Surrogate-model predictions

P6/mmm YGa2(0001) on Fd-3m LaRu2(111)
functional: ML-predicted r2SCAN+rVV10
work per unit area to separate the interface into two free surfaces: 2.8 J m-2

P-62m Pt2Ge(11-21) on Fm-3m Ag(111)
functional: ML-predicted r2SCAN+rVV10
work per unit area to separate the interface into two free surfaces: 2.4 J m-2

tetragonal AgGaSe<sub>2</sub>(110) on a cubic Li<sub>2</sub>S(111) substrate
functional: ML-predicted r2SCAN+rVV10
work per unit area to separate the interface into two free surfaces: 0.3 J m-2

cubic LaZn(110) on a t-HfO<sub>2</sub>(101) substrate
functional: ML-predicted r2SCAN+rVV10
remark: this method failed a lab check: work of separation
work per unit area to separate the interface into two free surfaces: 1.4 J m-2

Cm InGa3N4(010) [wurtzite (11-20)] on I-4 ZnAl2Se4(100)
functional: ML-predicted r2SCAN+rVV10
work per unit area to separate the interface into two free surfaces: 0.6 J m-2

cubic NaF(100) on a rhombohedral KLaO<sub>2</sub>(10-14) substrate
functional: ML-predicted r2SCAN+rVV10
work per unit area to separate the interface into two free surfaces: 0.4 J m-2

cubic VN(100) on an orthorhombic Cu<sub>2</sub>GeTe<sub>3</sub>(010) substrate
functional: ML-predicted r2SCAN+rVV10
work per unit area to separate the interface into two free surfaces: 0.7 J m-2

Pmmn Cu3Sn(001) on Fm-3m YSb(100)
functional: ML-predicted r2SCAN+rVV10
work per unit area to separate the interface into two free surfaces: 1.1 J m-2